Estimated by a model fitted to DFT

Q: What does ML-r2SCAN+rVV10 give for the SiTe2(01-11) (P-3m1)/Fe(110) (Im-3m) interface?
A: The work of interfacial separation is 2.8 J m⁻².

Task: estimate the ML-r2SCAN+rVV10 result for the Ca(110) (Fm-3m)/CaF2(110) (Fm-3m) interface (remark: this method failed a lab check: work of separation).
Answer: work of interfacial separation 1.3 J m⁻²

Q: What does ML-r2SCAN+rVV10 give for Fm-3m Cu(111) on C2/c Y2SiO5(20-1) (remark: this method failed a lab check: work of separation)?
A: The work of interfacial separation is 1 J m⁻².

Task: estimate the ML-r2SCAN+rVV10 result for the HfH2(112) (I4/mmm)/RuB2(001) (Pmmn) interface.
Answer: work of interfacial separation 3.3 J m⁻²

Q: What does ML-r2SCAN+rVV10 give for NiAl(110) on Na2O(110) (antifluorite structure) (remark: this method failed a lab check: a work of adhesion's change between two substrates)?
A: The work of separation (WoS) is 1.4 J m⁻².

Task: estimate the ML-r2SCAN+rVV10 result for the HfH2(112) (I4/mmm)/RbAlF4(100) (P4/mbm) interface (remark: this method failed a lab check: work of separation).
Answer: work of interfacial separation 0.8 J m⁻²

Q: What does ML-r2SCAN+rVV10 give for P63/mmc V2GaC(0001) on F-43m GaSb(110) (remark: this method failed a lab check: work of separation)?
A: The work of interfacial separation is 2.8 J m⁻².

Q: What does ML-r2SCAN+rVV10 give for the LaS(100) (Fm-3m)/CsAu(100) (Pm-3m) interface (remark: this method failed a lab check: work of separation)?
A: The work of interfacial separation is 0.6 J m⁻².

Task: estimate the ML-r2SCAN+rVV10 result for the MgCu2(111) (Fd-3m)/TaB(001) (Cmcm) interface.
Answer: work of interfacial separation 3.9 J m⁻²

Task: estimate the ML-r2SCAN+rVV10 result for the Ni3N(0001) (P6322)/IrO2(101) (P42/mnm) interface.
Answer: work of interfacial separation 3.3 J m⁻²

Q: What does ML-r2SCAN+rVV10 give for the MoO2(010) (P21/c)/SrIn2P2(0001) (P63/mmc) interface (remark: this method failed a lab check: work of separation)?
A: The work of interfacial separation is 1.5 J m⁻².

Task: estimate the ML-r2SCAN+rVV10 result for the SrSn2As2(0001) (R-3m)/RbDyO2(10-14) (R-3m) interface (remark: this method failed a lab check: work of separation).
Answer: work of interfacial separation 0.4 J m⁻²

Task: estimate the ML-r2SCAN+rVV10 result for the CrB4(101) (Pnnm)/Sr2TiO4(001) (I4/mmm) interface (remark: this method failed a lab check: work of separation).
Answer: work of interfacial separation 1.1 J m⁻²

Task: estimate the ML-r2SCAN+rVV10 result for P6/mmm BaAg5(0001) on I-42d AgGaS2(103) (remark: this method failed a lab check: work of separation).
Answer: work of interfacial separation 1.5 J m⁻²

Q: What does ML-r2SCAN+rVV10 give for I41/amd CaCrO4(100) on P63/mmc SrIn2P2(0001)?
A: The work of interfacial separation is 0.9 J m⁻².

Q: What does ML-r2SCAN+rVV10 give for the NiSi(111) (Pnma)/Zr(10-11) (P63/mmc) interface?
A: The work of interfacial separation is 4.8 J m⁻².

Q: What does ML-r2SCAN+rVV10 give for R-3m Bi(0001) on P63/m LaBr3(10-10) (remark: this method failed a lab check: work of separation)?
A: The work of interfacial separation is 0.3 J m⁻².

Task: estimate the ML-r2SCAN+rVV10 result for Fm-3m LaMg3(111) on Fd-3m LuIr2(111).
Answer: work of interfacial separation 4 J m⁻²

Q: What does ML-r2SCAN+rVV10 give for the Pd13Te3(111) (Fd-3m)/Cu3Au(111) (Pm-3m) interface?
A: The work of interfacial separation is 2.8 J m⁻².

Task: estimate the ML-r2SCAN+rVV10 result for Pmmn Cu3Sn(021) on Pnma IrSi(010).
Answer: work of interfacial separation 2.7 J m⁻²

Q: What does ML-r2SCAN+rVV10 give for the Ni2B(110) (I4/mcm)/KCuO2(010) (Cmcm) interface (remark: this method failed a lab check: work of separation)?
A: The work of interfacial separation is 0.4 J m⁻².

Q: What does ML-r2SCAN+rVV10 give for the BaCl2(001) (Pnma)/Si2N2O(110) (Cmc21) interface?
A: The work of interfacial separation is 0.7 J m⁻².

Q: What does ML-r2SCAN+rVV10 give for the GeO2(110) (P42/mnm)/Ag2GeO3(010) (P212121) interface?
A: The work of interfacial separation is 1.3 J m⁻².

Q: What does ML-r2SCAN+rVV10 give for P4/mmm TaRu(101) on P63/mmc Ho(0001)?
A: The work of interfacial separation is 3.6 J m⁻².